{"compound": "a-In0.35Ga0.3Hf0.28Sn0.07O1.68", "method": "ML-r²SCAN+rVV10", "remark": "a learned potential made the glass", "ΔEf [eV/atom]": -2.42}
{"compound": "Ga2SiTe5", "space_group": "C2/m", "method": "ML-HSE06 hybrid DFT", "estimated energy gap [eV]": 0.85}
{"compound": "rhombohedral Rb2CaPu3O12", "space_group": "R-3m", "method": "ML-r2SCAN meta-GGA", "estimated energy gap [eV]": 0.67}
{"compound": "F-43m AlP(110) on I4/mmm Na2HgO2(110)", "method": "ML-r²SCAN+rVV10 with HSE06 band edges", "band offset VBM(AlP) − VBM(Na2HgO2) [eV]": 1.99}
{"compound": "Tl(10-10) contact to 1L-ZrSe3", "method": "ML-r²SCAN+rVV10 with HSE06 band edges", "remark": "this method failed a lab check", "n-type Schottky barrier [eV]": 0.38}
{"compound": "monoclinic Fr2LiNb3O9 (11-1)", "space_group": "C2/c", "system": "from the bulk band edges", "method": "ML-r2SCAN meta-GGA", "ionization potential [eV]": 6.20}
{"compound": "tetragonal BaIr2GaAl", "space_group": "P4/nmm", "method": "ML-r²SCAN+rVV10", "G [GPa]": 39.4}
{"compound": "MoRe gate electrode on a-HfO2, with 4.5 O/nm² at the interface", "method": "ML-r2SCAN meta-GGA", "remark": "a learned potential made the glass", "work of separation W_sep without relaxation [J/m2]": 3.11}